Within ML-r²SCAN, Zr6Si2B [P-62m] is found to have a shear modulus of 84 GPa.

Within ML-r2SCAN+rVV10, Ca4GeSe2 [I-42d] is found to have a bulk modulus of 43.9 GPa.

Zn₁₁Fe₂O₁₄ [#160] was studied in ML-r2SCAN+U, where its hole mass equals 3.13 m_e.

Within ML-r2SCAN+rVV10, CsTeF5 [Pbcm] (at 300 K) is found to have an isotopically pure lattice thermal conductivity of 0.57 W/(m K).

Within ML-r²SCAN, Ca2IrIn3Ga4 [P21/m] is found to have a predicted band gap of 0.00 eV.

Within ML-HSE06, LiEuPt [#115] is found to have a predicted band gap of 0.00 eV.

Within ML-r²SCAN, Ba₂VSe₃F₂ [#62] is found to have a hole mass of 11.2 m_e.

Within ML-r2SCAN+rVV10 with HSE06 band edges, a CaNb₂O₄(010) [Pbcm]/CuBSe₂(101) [I4̄2d] heterostructure is found to have a valence offset (film less substrate) of 1.05 eV.

The (101) surface of SrCu9Ga2 [I41/amd] was studied in ML-r²SCAN, where its surface energy equals 1.31 J/m2.

Within ML-HSE06, CsK2BO3 [Pmmn] is found to have an electronic permittivity of 2.53.

The (210) facet of Sr₃CaGeN₄ [#52] (from the bulk band edges) was studied in ML-HSE06, where its ionization potential equals 3.08 eV.

Within ML-r²SCAN, the a-SiO₂/tungsten oxide/a-HfO₂ heterostructure with an interlayer cation sheet density of 10.9×10¹⁴ cm⁻² (remark: a learned potential made the glass; this method failed a lab check; the HfO2 is largely crystalline) is found to have a threshold shift of -0.222 V.

The (102) surface of Cr4GaFe3N3 [P4/mmm] was studied in ML-RPBE, where its adsorption energy of O by RPBE equals -0.88 eV.

Within ML-r²SCAN, C₆H₁₃O₃PSe [#9] is found to have a static dielectric constant of 3.81.

Ba₃Ir₂Bi [#115] was studied in ML-r2SCAN+rVV10 (remark: without LO-TO splitting), where its highest zone-center phonon equals 163 cm-1.

K₃Y₃Cu₂NiSe₉ [#63] was studied in ML-r²SCAN, where its bulk modulus equals 38.6 GPa.

A fluorine-on-oxygen substitution in PbB₄O₇ [#31] (growth conditions most conducive to defect formation) was studied in ML-r2SCAN with HSE06 band edges (remark: further charges may be stable), where its formation energy with Fermi level in mid gap equals 1.01 eV.

FePd₂Sb₆ [#162] was studied in ML-r²SCAN, where its plasma frequency equals 2.86 eV.

Ni5Ga3 on AlAs(001) was studied in ML-r²SCAN, where its interface energy equals 1.10 J/m².

Rb2AsOF5 [I4mm] was studied in ML-HSE06, where its predicted band gap equals 5.49 eV.

Li14La2Si7O [I4/mcm] was studied in ML-r2SCAN, from the Fermi surface, where its mean plasma frequency equals 1.87 eV.

ZnPdIrO₆ [#2] (evaluated at temperature T = 300 K) was studied in ML-r²SCAN, where its isotopically pure lattice thermal conductivity equals 8.2 W/(m K).

ZrRu₂S₆ [#65] was studied in ML-r²SCAN, where its predicted band gap equals 0.00 eV.

CdS/In0.25Al0.25Ga0.5Sb on InP(001) was studied in ML-HSE06 with spin–orbit coupling (remark: this method failed a lab check), where its hole barrier from the first layer into the second equals -2.15 eV.

Within ML-r2SCAN+rVV10 with HSE06 band edges, a magnesium oxide (100) [Fm3̄m]/zinc oxide (101̄0) [P6₃mc] heterostructure is found to have a valence offset (film less substrate) of -0.38 eV.

Within ML-r²SCAN, a-Mo₅₅N₄₅ (remark: a learned potential made the glass) is found to have a density of 8.35 g/cm³.

Within ML-r²SCAN, Ba₈Y₈ZrSc [#8] is found to have a predicted band gap of 0.00 eV.

Within ML-r2SCAN+rVV10, a dilute Sb solute in C [#194] is found to have a heat of solution from its element of 7.29 eV.

Within ML-r²SCAN, Mg₂CaZn [#44] is found to have a formation energy of -0.13 eV/atom.

Within ML-r²SCAN, the (101) facet of Nb₈Si₃C₂ [#129] is found to have a surface energy of 2.40 J/m2.

BrF3 [Pnma] was studied in ML-HSE06, where its predicted band gap equals 4.41 eV.

Within ML-r²SCAN, CaMnSnO4 [Pnma] is found to have an electron effective mass of 0.40 m_e.